Wherever a method is named below, the value is a machine-learned estimate of what it would give, not a calculation or measurement. Some random noise has been added.

Turning to the YZn/Si(110) heterointerface hosting N on the Si sublattice (remark: an idealized interface), the ML-predicted r2SCAN interface segregation energy (lowest-energy interface site minus semiconductor bulk site) amounts to -4.03 eV.
According to ML-predicted r2SCAN, the segregation energy per atom (most stable interface position minus a position inside the semiconductor) for the Mg_Si substitutional defect in the interfacial region of amorphous Zr0.9Y0.1O1.95/Si(001) (remark: an idealized interface; a learned potential made the glass) equals about -1.7 eV.
The short answer is that the ML-predicted r2SCAN relaxed separation energy per unit area for the V(110)/Mn5Si3-type Ti5Si3(10-10) boundary decorated with 5.3 atoms of H per square nanometre (remark: not checked against measurements) is 4.39 J/m2.
The ML-predicted HSE06 data give the overall binding energy for a complex of one vacancy and three Ga and one Be on adjoining lattice sites in germanium (remark: all defects neutral) as 2.1 eV.
In ML-predicted r2SCAN, the interfacial work of separation associated with the K(110)/MnP-type PtSi(210) interface after the addition of O impurities at 1.0e15 cm⁻² (remark: not checked against measurements) is 2.51 J/m2.
Modelling SiGe, ordered as zinc blende (the real alloy is random) with N at a site normally held by Ge sitting right next to a vacancy on the Ge sublattice with ML-predicted HSE06, one finds that the binding energy (cost of moving the two defects far apart, all species neutral) is 2.2 eV.
If ML-predicted HSE06 is used for the 1NN complex of interstitial Na with interstitial Li in BN (F-43m), the resulting pair binding energy (energy of the isolated neutral defects minus that of the neutral pair) is 2.3 eV.
In the case of Pt(111) deposited over H at an areal density of 10.3 nm^-2 on rock salt-type MgO(110) (remark: not checked against measurements), the work of separation from ML-predicted r2SCAN is 1.4 J/m².
Our ML-predicted r2SCAN+rVV10 estimate of the relaxed separation work for a film of Fe(110) on rock salt-type CaO(001) with 12.3 atoms of F per square nanometre at the interface (remark: this method failed a lab check: a work of adhesion's change between two substrates) is 0.8 J/m2.
Estimated relaxed adhesion energy (work per area to split the interface, minimized over which surface keeps the impurity) for the Zr(0001)/La2O3(0001) (A-type sesquioxide structure) interface after the addition of F impurities at 6.5e14 cm⁻² (remark: not checked against measurements) (ML-predicted r2SCAN): 1.2 J/m2.
What does ML-predicted r2SCAN give for the solute segregation energy (energy with the dopant at its preferred interface site less that with it in the semiconductor) of the NbB (relaxed from COD 1511254)/Si(111) heterointerface hosting interstitial Ru (remark: an idealized interface)? -2.5 eV.
The value we adopt for the ML-predicted r2SCAN interfacial dopant segregation energy of a single Zn atom replacing Ge at the interface of Ge(111) with an overlayer of Au (remark: an idealized interface) is -0.3 eV.
The pair dissociation energy (energy needed to split the neutral pair into isolated neutral defects) obtained with ML-predicted HSE06 for the nearest-neighbour pair of the Se-on-Si substitution and one Cr atom in place of a host Ge atom in SiGe is about 2.23 eV.
With exchange and correlation described by ML-predicted HSE06, the stepwise interstitial binding energy for a vacant site bordered by two B in substitutional positions in Ge (Fd-3m) with an interstitial Ni atom attached (remark: all defects neutral) is 3.1 eV.
With ML-predicted r2SCAN, the relaxed adhesion energy (work per area to split the interface, minimized over which surface keeps the impurity) for the NiAl(110)/WB(112) (α-MoB structure) junction incorporating 8.7 atoms of O per square nanometre (remark: not checked against measurements) is 0.60 J/m².
Going by ML-predicted r2SCAN, the work of separation after relaxation for PdCoO2(01-12) (delafossite structure) covered first with S impurities at 7.3e14 cm⁻² and then with Ru(0001) (remark: not checked against measurements) should be 0.1 J/m2.
